V4CrWN10 [No. 121]; ML-DFT (r2SCAN); cohesive energy: 5.52 eV/atom
CaCuPbVSe4 [No. 36]; ML-DFT (r2SCAN); cohesive energy: 3.93 eV/atom
ErRhSi [No. 107]; ML-DFT (r2SCAN); cohesive energy: 5.85 eV/atom
B13H10BrN3O3 [No. 2]; ML-r2SCAN+rVV10; cohesive energy: 5.09 eV/atom
ZrAl4Ga3Cu19 [Fm-3m]; ML-DFT (r2SCAN); cohesive energy: 3.94 eV/atom
BaSrMgSbAs [Cmc21]; ML-r2SCAN+rVV10; cohesive energy: 3.59 eV/atom
Rb2AgSbF6 [No. 225]; ML-DFT (r2SCAN); cohesive energy: 3.62 eV/atom
V3CrIn2C2 [P3m1]; ML-DFT (r2SCAN); cohesive energy: 4.97 eV/atom
Zn3Hf2MoO9 [P63/mmc]; ML-DFT (r2SCAN); cohesive energy: 5.68 eV/atom
NiPd11Tl4H3 [No. 123]; ML-DFT (r2SCAN); cohesive energy: 3.63 eV/atom
Rb2SrTl2ZnO4 [No. 160]; ML-DFT (r2SCAN); cohesive energy: 3.53 eV/atom
CaCuMgVSe4 [No. 36]; ML-DFT (r2SCAN); cohesive energy: 4.02 eV/atom
Fe4PdSc5 [Pmmm]; ML-DFT (r2SCAN); cohesive energy: 4.49 eV/atom
GeAs2O4 [No. 14]; ML-DFT (r2SCAN); cohesive energy: 4.27 eV/atom
ScMn4N4 [No. 15]; ML-DFT (r2SCAN); cohesive energy: 4.89 eV/atom
Nd3S4 [R-3m]; ML-r2SCAN+rVV10; cohesive energy: 5.89 eV/atom